Machine-learning estimates, not calculations

4H-SiC, first-neighbour pair formed by an extra Fe atom between lattice sites and B at a site normally held by C by ML-HSE06 (remark: shallow levels aren't counted) -> E_C − ε(+2/+1) 2.73 eV
α-Al2O3, Cd on the Al sublattice and the Li_Al substitutional defect side by side by ML-estimated HSE06 (remark: shallow levels aren't counted) -> ε(0/-1) measured down from the conduction band edge 6.86 eV